# Machine-learning estimates for materials that may not exist (not first-principles results)

Calculations on LaAl0.75Sc0.25O3/LaAlO3 on GdScO3(001) with an ML model of a dielectric-dependent hybrid + spin-orbit coupling (remark: this method failed a lab check) yield a valence band offset of LaAl0.75Sc0.25O3 with respect to LaAlO3 of -0.1 eV. Calculations on a Mo-on-Ta substitution in Ba4Ta2O9 (barium tantalum oxide) (P6_3/m, no. 176) with ML-HSE06 (remark: further charges may be stable) yield a transition level ε(-/0) measured from the VBM of 4.2 eV. Calculations on a dilute Ge solute in Bi (R-3m) with ML-r2SCAN+rVV10 yield a heat of solution ΔH_sol from the pure element of 0.7 eV. Calculations on Nb2CaSrNa2O8 (01-11) (P-3m1, no. 164) with ML-r2SCAN yield a VBM depth below vacuum of 5.4 eV. With ML-r2SCAN+rVV10, we obtain for bilayer HfNI (remark: this method failed a lab check) a work of adhesion (Wad) of 0.28 J/m2. With ML-r2SCAN+U and HSE06, we obtain for Co3TeO6 (Pc, no. 7) an ion-clamped dielectric constant of 4.4. With ML-r2SCAN, we obtain for the Ce-Ni-Ga compound Ce2NiGa12 (P4/nbm, no. 125) a modulus of rigidity (G) of 44 GPa. Calculations on a Nb-on-Te substitution in TeSeO4 (Cc, no. 9) with ML-DD-RSH-CAM (remark: further charges may be stable) yield a transition level ε(0/+) measured from the VBM of 3.2 eV. Calculations on a (001) slab of Ni-Ir-Pd compound Ni6IrPd (P4/mmm, no. 123) with ML-RPBE yield a work function Φ of 4.5 eV. With ML-PBEsol+U, we obtain for Bi3Cu5 (C2/c) (remark: without LO-TO splitting) a highest-frequency Γ mode without LO–TO splitting of 200 cm^-1. Calculations on NiCoSe4 (nickel cobalt selenide) (P2/m, no. 10) with ML-r2SCAN yield an E_f of -0.3 eV/atom. Calculations on amorphous Fe50Ti25Hf14Ta11 with ML-r2SCAN (remark: a learned potential made the glass) yield an energy of formation ΔEf of 0.1 eV/atom. Calculations on the Hf-Zr-Tl-Os compound Hf3Zr9Tl4Os8 (P4/mmm, no. 123) with ML-r2SCAN yield an E_f of -0.5 eV/atom. With ML-r2SCAN and r2SCAN+rVV10, we obtain for MgZn3Se4 (I-42m) an ion-clamped dielectric constant of 5.7. With ML-r2SCAN+rVV10, we obtain for CdSr2SbP (110) (Cmc2_1, no. 36) a surface energy γ of 0.8 J/m2. With ML-r2SCAN, we obtain for NiAs/ZnO (000-1) an interface energy of 1.3 J/m2. Calculations on the (101) surface of ZrMg2Al4 (I4/mmm) with ML-RPBE yield a DFT (RPBE) adsorption energy for O* of -1.7 eV. With ML-HSE06, we obtain for a vacancy on the F sublattice in PdNa2H2F8 (C2/m, no. 12) (remark: further charges may be stable) a transition level ε(0/+) measured from the VBM of 1.6 eV. Calculations on a (001) slab of TaRhTe4 (tantalum rhodium telluride) (Pmn2_1, no. 31) with ML-r2SCAN+rVV10 yield a surface energy γ of 0.2 J/m2. Calculations on aluminum containing dissolved tungsten at 550 kelvin with ML-r2SCAN yield a segregation free energy at grain boundaries (ΔF_seg) of -0.4 eV. Calculations on KHfF5 (potassium hafnium fluoride) (Cmce, no. 64) with ML-r2SCAN yield a hole mass of 12 mₑ. With ML-r2SCAN, we obtain for TaPt5Cu2 (I4/mmm) an E_f of -0.5 eV/atom. With ML-r2SCAN+U, we obtain for a (110) slab of MgGaAlO4 (magnesium gallium aluminum oxide) (Imma, no. 74) a VBM depth below vacuum of 6.3 eV. Calculations on CsBaI3 (cesium barium iodide) (Cmcm, no. 63) with ML-r2SCAN+rVV10 yield a CBM effective mass of 0.7 mₑ. Calculations on the (10-1) surface of Ta5ZnC6 (C2/m) with ML-r2SCAN yield a work function Φ of 3.7 eV. With ML-r2SCAN, we obtain for ordered Zn0.5Hg0.5Te (P-4m2, no. 115) (temperature: 300) a κL (avg., isotopically pure, 300 K, r2SCAN-BTE) of 1.6 W/m·K. With ML-HSE06, we obtain for Am5Ag2O8 (I4/mmm) an estimated band gap of 0.0 eV. With ML-HSE06+D3, we obtain for GaSiSe (R-3m) an estimated band gap of 1.6 eV. Calculations on Ge6P19Pd10Pt2 (P21/c) with ML-r2SCAN yield an E_f of -0.4 eV/atom. Calculations on a (100) slab of Na4Pt7Ge6 (sodium platinum germanide) (Im-3m, no. 229) with ML-r2SCAN yield a surface energy γ of 1.0 J/m2. With ML-r2SCAN+rVV10 with HSE06 band edges, we obtain for a cubic GeTe (100)/Cu2O (111) heterostructure a valence band offset of GeTe with respect to Cu2O of 0.9 eV. Calculations on amorphous Ge3Ta6Te62S29 with ML-r2SCAN with HSE06's shift (remark: a learned potential made the glass; this method failed a lab check) yield an estimated Tauc gap of 0.7 eV.